Estimates for ideal, clean interfaces

1. P-3m1 SrZn2As2(0001)/P-3m1 CaCd2P2(0001) interface: ML-predicted r2SCAN+rVV10 work of separation 1.34 J/m²